Crystal  Method  Remark  Unrelaxed work of separation [J/m²]
Pt₃Hf/Al₂O₃, interfacial oxygen 2 nm⁻²  ML-DFT-r2SCAN  a learned potential made the glass  2.6
crystalline TaMg/HfSiO₄  ML-DFT-r2SCAN  a learned potential made the glass  2.2
crystalline Pt3TiN4 on amorphous HfO2 with 2 O/nm² between them  ML-DFT-r2SCAN  a learned potential made the glass  3.2
largely disordered La₃Mo/SiO₂  ML-DFT-r2SCAN  a learned potential made the glass  3.2